ML estimates (not calculations)

According to ML-r2SCAN+rVV10 with HSE06 band edges, the PdTe2/single-layer WSSe (Se side down) contact (remark: this method failed a lab check) has an electron barrier of 1.37 eV.
At the ML-r2SCAN+rVV10 with HSE06 band edges level, monolayer MoS2 on PdTe2 (remark: this method failed a lab check) shows an electron barrier of 0.65 eV.